Surrogate-model predictions

Calculations on Pm-3m TbHg(111) on C2/m NbAs2(20-1) with estimated r²SCAN+rVV10 yield a W_sep of 2.5 J m-2. With estimated r²SCAN+rVV10, we obtain for the SrMg(111) [Pm-3m]/MoP2(010) [Cmc21] interface a W_sep of 1.98 J m-2. With estimated r²SCAN+rVV10, we obtain for the HfB12(111) [Fm-3m]/MgB2(10-11) [P6/mmm] interface a W_sep of 3.53 J m-2. With estimated r²SCAN+rVV10, we obtain for P63/mmc Mg(0001) on I-42d ZnSnP2(100) (remark: this method failed a lab check: work of separation) a W_sep of 1.05 J m-2.